According to ML-hybrid DFT (HSE06), GdNb$_{3}$O$_{6}$(0001) (P6$_{3}$22, #182) (from the bulk band edges) has an ionization potential of 2.70 eV.